# Output of a DFT surrogate (not first-principles results)

| Crystal | Symmetry | Functional | Second-order elastic constant C13 [GPa] |
|---|---|---|---|
| Zr3Fe2Ni3Ge | Pnma | ML-DFT-r2SCAN | 111 |
| Bi2V3Se6 | P63/mcm | ML-DFT-r2SCAN | 19 |
| Pd5AlSn | P4/mmm | ML-DFT-r2SCAN | 136 |
| Y2Ru5GeB2 | I4mm | ML-DFT-r2SCAN | 133 |
| AgPd6Au | P4/mmm | ML-DFT-r2SCAN | 148 |
| SrCaF4 | Pmn21 | ML-DFT-r2SCAN | 50 |
| CuGdSe2F | P4/nmm | ML-DFT-r2SCAN | 48 |
| V3GeBi2O12 | Cc | ML-r2SCAN and HSE06 | 55 |